Machine-learning estimates, not calculations

{"compound": "Al2O3", "space_group": "C2/m", "system": "As hopping via vacancies, θ-phase, on O's site, paired with a vacancy of O, charge -1", "method": "ML-predicted HSE06", "migration enthalpy [eV]": 4.26}
{"compound": "HfZrO4", "system": "Fe in interstitial configuration with charge +1, ordered ferroelectric", "method": "ML-r2SCAN", "rate-limiting migration barrier [eV]": 1.9}
{"compound": "ZnSe", "system": "As interstitial in charge state +2, zinc-blende", "method": "ML-predicted HSE06", "migration barrier [eV]": 0.69}
{"compound": "rhombohedral LiTaO₃ (lithium tantalate)", "space_group": "R3c", "system": "interstitial vanadium diffusion, rhombohedral, +2 charge state", "method": "estimated r2SCAN", "migration barrier [eV]": 2.26}
{"compound": "GaP", "space_group": "F-43m", "system": "Sb migration by the interstitial mechanism, zinc-blende, charge +1", "method": "ML-r2SCAN", "kinetic barrier to long-range diffusion [eV]": 0.9}
{"compound": "bulk 2H-WSe2", "system": "0 state of interstitial Sn atoms", "method": "ML-estimated r2SCAN", "hopping barrier for long-range diffusion [eV]": 1.25}
{"compound": "ZrSiO4", "system": "Pt interstitial [0], zircon-type", "method": "ML-r2SCAN", "long-range migration barrier [eV]": 0.62}
{"compound": "hexagonal La2O3", "system": "substitutional Re on the La sublattice diffusing with a La vacancy carrying total charge -3", "method": "ML-estimated r2SCAN", "migration barrier [eV]": 2.12}
{"compound": "ZrO2", "system": "0 state of interstitial Ni, tetragonal", "method": "ML-r2SCAN", "migration barrier [eV]": 1.38}
{"compound": "Y2O3", "space_group": "Ia-3", "system": "Mn_Y bound to a nearest-neighbour Y vacancy, q = -3, bixbyite", "method": "ML-HSE06", "diffusion barrier [eV]": 2.31}
{"compound": "silicon", "system": "Lu_Si–V_Si pair with charge 0", "method": "surrogate r2SCAN", "hopping barrier for long-range diffusion [eV]": 2.67}
{"compound": "SnO2", "space_group": "P42/mnm", "system": "I_O bound to a nearest-neighbour O vacancy with charge +1, rutile", "method": "ML-predicted r2SCAN", "migration barrier [eV]": 3.21}